{"compound": "GaN (10-10) with a NiZn overlayer", "method": "ML-r²SCAN with HSE06 band edges", "remark": "this method failed a lab check", "E_c − E_F at the interface [eV]": 1.27}
{"compound": "Al1 Ge4 In7 Se16", "space_group": "R3m, #160", "method": "ML-DFT-r2SCAN", "electronic dielectric permittivity ε_el (r2SCAN meta-GGA)": 9.6}
{"compound": "weberite-type Sm3TaO7", "space_group": "C2221, #20", "system": "absolute temperature 300 K", "method": "ML-DFT-r2SCAN", "lattice thermal conductivity without isotope scattering [W/(m K)]": 2.83}
{"compound": "C7H6CuFN4", "space_group": "C2", "method": "ML-r²SCAN+rVV10", "effective hole mass [m₀]": 7.5}
{"compound": "LaScTi4Ni3Ir3", "space_group": "P4mm", "method": "ML-DFT-r2SCAN", "formation enthalpy [eV atom⁻¹]": -0.69}
{"compound": "Y-In-Pt-Rh compound Y3In9Pt4Rh2", "space_group": "P6/mmm, #191", "method": "ML-DFT-r2SCAN", "intraband plasma frequency [eV]": 3.66}
{"compound": "Sc2ZnRuO6 (scandium zinc ruthenium oxide)", "space_group": "R3, #146", "method": "ML-DFT-r2SCAN", "effective hole mass [m₀]": 7.0}
{"compound": "cesium auride", "space_group": "P213, #198", "method": "ML-TASK", "predicted electronic band gap [eV]": 3.26}
{"compound": "As4 Ca1 Ge1 In2", "space_group": "I-42m, #121", "system": "calcium antisite on the indium site (Ca_In)", "method": "ML-r²SCAN+rVV10 with HSE06 band edges", "remark": "further charges may be stable", "transition level ε(0/1-) measured from the VBM [eV]": 0.03}
{"compound": "amorphous Si20Ge7Se73", "method": "ML-DFT-HSE06", "remark": "a learned potential made the glass", "predicted E_g excluding tail states [eV]": 2.63}
{"compound": "terbium formate", "space_group": "P1, #1", "method": "ML-DFT-r2SCAN", "remark": "without LO-TO splitting", "highest optical phonon frequency at Γ [1/cm]": 3319}
{"compound": "P-6m2 ZrTe(10-11) on Pmc21 AlGaN2(010) [wurtzite (10-10)], fit 3", "method": "ML-r²SCAN+rVV10 with HSE06 band edges", "remark": "this method failed a lab check", "E_c − E_F at the interface [eV]": 1.59}